| formula | symmetry | case | functional | remark | VBM depth below vacuum [eV] |
|---|---|---|---|---|---|
| BaGeO2 | P-1 | (110) surface | ML-r2SCAN+rVV10 | - | 3.2 |
| ordered Ba₂AgAsSe₀.₅S₀.₅ | P3̄m1 | (101̄0)-oriented surface | ML-r2SCAN+rVV10 | - | 3.3 |
| Sc₂Se₂S | P2₁/m | (1 0 1̄)-oriented surface | ML-r2SCAN+rVV10 | - | 5.8 |
| CaCd₂ZnTe₄ | C2/c | (1 0 0)-oriented surface | ML-r2SCAN+rVV10 | - | 5.6 |
| Bi₂FeSbO₇ | Imma | (1 0 1)-oriented surface | ML-r²SCAN | - | 5.2 |
| NaAcS₂ | R3̄m | (0001)-oriented surface | ML-r²SCAN | - | 4.3 |
| ordered Al₀.₆In₀.₂Ga₀.₂Sb | Imm2 | (1 3 2)-oriented surface | ML-r2SCAN+rVV10 | - | 5.0 |
| LiTi₂Tl₈In₅Se₁₆ | I4̄2m | (0 0 1)-oriented surface | ML-r²SCAN | - | 5.4 |
| Al₄GeO₈ | P2₁ | (2 1 0)-oriented surface | ML-r²SCAN | - | 7.4 |
| GaTlS₂ | R3̄m | (011̄2)-oriented surface | ML-r2SCAN+rVV10 | - | 5.3 |
| mullite-type SmMn₂O₅ | - | (1 1 0)-oriented surface | ML-r2SCAN+U+rVV10 | 4f levels left out | 5.1 |
| BiGaBr₆ | Cm | (0 1 0)-oriented surface | ML-r2SCAN+rVV10 | - | 7.3 |
| Sr₂Al₂Zn₂SiP₆ | P1̄ | (2 1 2)-oriented surface | ML-r²SCAN | - | 4.5 |
| Cs4Tl2NiMo3F18 | P-1 | (22-1) surface | ML-r2SCAN+U | - | 5.0 |
| Y₂BeAlBO₇ | P1 | (0 1 1̄)-oriented surface | ML-r²SCAN | - | 6.1 |
| ScTaO4 | P21/c | (11-1) surface | ML-r²SCAN | - | 7.6 |